Machine-learning estimates, not calculations

Compound; Functional; Remark; Work of separation W_sep [J/m^2]
Cu(111)/YSi(111) (CrB structure) interface; surrogate r2SCAN+rVV10; this method has passed no lab check, and failed one on pairs that react; 2.4
rock-salt TbAs(100)/tetragonal LaOBr(001) interface; surrogate r2SCAN+rVV10; this method failed a lab check: work of separation; 0.6
tetragonal Sn(100)/AuCu3-type TmIn3(111) interface; surrogate r2SCAN+rVV10; -; 1.4
tetragonal V8N(110)/zinc-blende ZnTe(110) interface; surrogate r2SCAN+rVV10; this method failed a lab check: work of separation; 2.1
cubic Nb3Pt(111)/orthorhombic CaSO4(100) interface; surrogate r2SCAN+rVV10; this method failed a lab check: work of separation; 1
cubic LaSn3(100)/orthorhombic Cr3C2(001) interface; surrogate r2SCAN+rVV10; -; 2.8
tetragonal TiAl3(101)/orthorhombic perovskite NaMgF3(001) interface; surrogate r2SCAN+rVV10; this method failed a lab check: work of separation; 0.7
tetragonal Ni2B(211)/Chevrel-phase Mo3Te4(10-11) interface; surrogate r2SCAN+rVV10; -; 1.6
bcc Na(110)/A15 Nb3Au(100) interface; surrogate r2SCAN+rVV10; -; 1.5
Im-3m Ta(100) on Pm-3m TiRe(100); surrogate r2SCAN+rVV10; -; 5.7
cubic CoAl(100)/cubic TiPtGe(100) interface; surrogate r2SCAN+rVV10; this method failed a lab check: work of separation; 4.5
bcc Cr(100)/tetragonal NbP(101) interface; surrogate r2SCAN+rVV10; -; 3.7